Task: estimate the ML-r2SCAN+rVV10 with HSE06 band edges result for the Co(0001)/thortveitite-structured Y2Si2O7(110) interface.
Answer: electron Schottky barrier 2.48 eV

Q: What does ML-r2SCAN+rVV10 with HSE06 band edges give for K(110) on C(111) (diamond structure)?
A: The electron Schottky barrier is 3.30 eV.

Q: What does ML-r2SCAN+rVV10 with HSE06 band edges give for Re(0001) on BaWO4(101) (scheelite structure)?
A: The electron Schottky barrier is 2.06 eV.

Q: What does ML-r2SCAN+rVV10 with HSE06 band edges give for the Pd(111)/TiO2(110) (rutile type) interface?
A: The electron Schottky barrier is 0.70 eV.

Task: estimate the ML-r2SCAN+rVV10 with HSE06 band edges result for the Zn(0001)/antifluorite-structured Na2O(111) interface.
Answer: electron Schottky barrier 1.70 eV

Q: What does ML-r2SCAN+rVV10 with HSE06 band edges give for the Ru(0001)/wurtzite-structured GaN(11−20) interface?
A: The electron Schottky barrier is 1.34 eV.

Task: estimate the ML-r2SCAN+rVV10 with HSE06 band edges result for the Os(0001)/sinoite-structured Si2N2O(110) interface.
Answer: electron Schottky barrier 4.31 eV

Q: What does ML-r2SCAN+rVV10 with HSE06 band edges give for the Ru(0001)/TiO2-terminated cubic perovskite-structured BaTiO3(001) interface?
A: The electron Schottky barrier is 0.16 eV.